Estimated by a model fitted to DFT

ML-predicted r2SCAN+rVV10 run on platinum manganese (001) grown on thorium monotelluride (111) finished: separation work = 2.8 J/m2